# A fitted model's guesses for materials that may not exist (not first-principles results)

* W3N–HfSiO4 interface, interfacial oxygen 7 nm⁻²: ML-DFT-r2SCAN (remark: a learned potential made the glass; this method failed a lab check) effective work function 5.29 eV
* Au2 Pd7 Sc3 (P4/mmm, tetragonal): ML-r2SCAN+rVV10 estimated band gap 0.00 eV